{"formula": "HfIrGe", "sg": "Fd-3m", "xc": "ML-r2SCAN+rVV10", "energy gain of the FM state over the most stable alternative spin configuration [meV per magnetic atom]": 4}
{"formula": "cubic Nb15CrC16", "sg": "Im-3m", "xc": "ML-DFT (r2SCAN)", "net magnetization [T]": 0.006}
{"formula": "orthorhombic CsDySiS4", "sg": "P2_12_12_1", "case": "at 300 kelvin", "xc": "ML-r2SCAN+rVV10", "90% thermal conductivity accumulation frequency [cm^-1]": 127}
{"formula": "Y4Hf3Zr9Cu6B2", "sg": "Cmmm", "xc": "ML-DFT (r2SCAN)", "g(E_F) [per eV per atom]": 0.91}
{"formula": "Mg-terminated cubic perovskite-structured KMgF3(001)–Pd(001) interface", "xc": "ML-r2SCAN+rVV10", "interfacial separation [Å]": 2.53}
{"formula": "orthorhombic Sc18Si4Tc", "sg": "Cmmm", "xc": "ML-DFT (r2SCAN)", "lowest plasma frequency ω_p [eV]": 1.18}
{"formula": "Tl2BeBr4", "sg": "P21/m", "xc": "ML-hybrid DFT (HSE06)", "estimated smallest direct band-gap energy E_g,dir [eV]": 4.32}
{"formula": "TiRuP2", "sg": "P-3m1", "xc": "ML-DFT (r2SCAN)", "reflectance at 450 nm [%]": 49.2}
{"formula": "tetragonal Ta3O2", "sg": "P4/mmm", "xc": "ML-DFT (r2SCAN)", "density ρ [g/cm3]": 14.2}
{"formula": "monoclinic Ti3Sn2O11", "sg": "C2/c", "xc": "ML-HSE06, on the structure from r2SCAN, of the electrons alone, at long wavelengths", "refractive index n": 2.11}
{"formula": "tetragonal Mn2Ca2AsSbSe", "sg": "I4mm", "xc": "ML-r2SCAN shifted to the HSE06 gap with spin–orbit coupling", "photovoltaic efficiency limit of a 0.5 μm film from direct optical transitions [%]": 17.7}
{"formula": "monoclinic Ba3Ca4ThZnTe12", "sg": "P2_1/m", "case": "(012) surface", "xc": "ML-r2SCAN+rVV10", "direction-averaged surface stress (tensile positive) [N/m]": 0.38}
{"formula": "triclinic C13H11Cl2NO3S2", "sg": "P-1", "xc": "ML-r2SCAN+rVV10 shifted to the HSE06 gap", "refractive index n (λ → ∞)": 1.87}
{"formula": "rhombohedral Ba6Ti3Mo3Rh2S10", "sg": "R-3", "xc": "ML-DFT (r2SCAN)", "phonon band centre [cm^-1]": 183}
{"formula": "monoclinic Ca2TaN3", "sg": "C2/c", "case": "(11-1) surface, from the bulk band edges", "xc": "ML-DFT (r2SCAN)", "electron affinity [eV]": 0.88}
{"formula": "orthorhombic Y3VO6", "sg": "Cmc2_1", "xc": "ML-hybrid DFT (HSE06)", "birefringence δ": 0.058}
{"formula": "trigonal BaVSbS6", "sg": "P312", "xc": "ML-r2SCAN+rVV10 shifted to the HSE06 gap", "threshold energy for direct absorption of 10 per micrometer [eV]": 1.44}
{"formula": "Sr3Ni2Sb4", "sg": "C2/m", "xc": "ML-r2SCAN+rVV10", "lightness (L*)": 71.2}
{"formula": "Li3VSe3S", "sg": "R3m", "xc": "ML-r2SCAN+rVV10 and r2SCAN", "maximum longitudinal piezoelectric stress coefficient [C/m2]": 0.10}
{"formula": "cubic Na2ThTe3", "sg": "Pa-3", "xc": "ML-r2SCAN+rVV10", "V/N [Å³ per atom]": 33.1}
{"formula": "Li5ScPtSeO9", "sg": "Cmc21", "xc": "ML-r2SCAN shifted to the HSE06 gap", "reciprocal dispersive power": 28.6}
{"formula": "KAsBrF3", "sg": "Pbca", "xc": "ML-DFT (r2SCAN)", "E_coh [eV/atom]": 3.49}
{"formula": "orthorhombic Ba3GaN3", "sg": "Cmcm", "xc": "ML-r2SCAN shifted to the HSE06 gap", "long-wavelength birefringence": 0.38}
{"formula": "trigonal CsPtAtO6", "sg": "P312", "xc": "ML-DFT (r2SCAN)", "hole mass parallel to the c-axis [m_0]": 17.4}
{"formula": "tetragonal CsAu2In2", "sg": "I4/mmm", "xc": "ML-DFT (r2SCAN)", "density of states at the Fermi energy [per eV per atom]": 0.458}
{"formula": "Sr3HfBi3AsO12", "sg": "Cm", "xc": "ML-r2SCAN shifted to the HSE06 gap", "reciprocal dispersive power": 17.9}
{"formula": "monoclinic HfYMnSi2", "sg": "C2/m", "xc": "ML-DFT (r2SCAN)", "elastic constant C33 [GPa]": 223}
{"formula": "amorphous indium zinc tin oxide (Zn/(In+Zn+Sn) = 0.33, Sn/(In+Zn+Sn) = 0.31)", "xc": "ML-r2SCAN+rVV10", "remark": "a learned potential made the glass", "mean cationic coordination number ⟨CN⟩": 5.30}
{"formula": "CaLaAlSi3Rh4", "sg": "P-4m2", "xc": "ML-DFT (r2SCAN)", "plasmonic FOM (−Re ε/Im ε) at 633 nm": 0.16}
{"formula": "monoclinic AuGaSb2", "sg": "P2/m", "xc": "ML-r2SCAN+rVV10", "reflectance at 633 nm [%]": 68.7}
{"formula": "orthorhombic Sr6Co3Ag8Bi9", "sg": "Immm", "xc": "ML-r2SCAN+rVV10", "density of states at the Fermi energy [per eV per atom]": 0.271}
{"formula": "orthorhombic CaLaAu3", "sg": "Cmcm", "xc": "ML-DFT (r2SCAN)", "v_m [km s⁻¹]": 1.48}